According to ML-r2SCAN with HSE06 band edges, Ni$_{2}$In$_{3}$ on a 4H-SiC(0001) substrate (remark: this method failed a lab check) has an electron barrier of 1.28 eV.